Estimated by a model fitted to DFT

ML-predicted hybrid DFT (HSE06) gives the Ni–As complex (Ni<sub>i</sub>–As<sub>C</sub>) in 4H-SiC (remark: shallow levels aren't counted) a transition level below conduction band (+2/+1) of 2.56 eV.

ML-estimated hybrid DFT (HSE06) predicts that Y on Ga's site next to a vacancy of Ga in zinc-blende GaSb in F-43m (remark: shallow levels aren't counted) has a transition level above valence band (-1/-2) of 0.35 eV.

ML-hybrid DFT (HSE06) gives Ga on N's site next to Mg on Al's site in wurtzite AlN in P63mc (remark: shallow levels aren't counted) a transition level above valence band (-1/-2) of 4.25 eV.

estimated hybrid DFT (HSE06) predicts that the vacancy–Ta complex (Vac<sub>O</sub>–Ta<sub>Zr</sub>) in ZrSiO<sub>4</sub> in I4<sub>1</sub>/amd has a binding energy (positive if they attract) (Ta_Zr(-1) + v_O(0) → Ta_Zr–v_O(-1)) of 1.2 eV.

ML-predicted hybrid DFT (HSE06) gives the W–Nb complex (W<sub>Hf</sub>–Nb<sub>Hf</sub>) in monoclinic HfO<sub>2</sub> a binding energy (positive if they attract) (Fermi level at mid-gap) of -0.11 eV.

ML-estimated hybrid DFT (HSE06) gives the Te–C complex (Te<sub>Ge</sub>–C<sub>Ge</sub>) in Ge a binding energy (positive if they attract) (Fermi level at the conduction band's bottom) of 0.42 eV.

surrogate hybrid DFT (HSE06) predicts that the N–Ca complex (N<sub>i</sub>–Ca<sub>Si</sub>) in quartz (SiO<sub>2</sub>) in P3<sub>2</sub>21 has a binding energy (positive if they attract) (Ca_Si(-1) + N_i(0) → Ca_Si–N_i(-1)) of 3.08 eV.

estimated hybrid DFT (HSE06) gives the O–Co complex (O<sub>i</sub>–Co<sub>i</sub>) in Si a binding energy (positive if they attract) (Co_i(0) + O_i(0) → Co_i–O_i(0)) of 0.39 eV.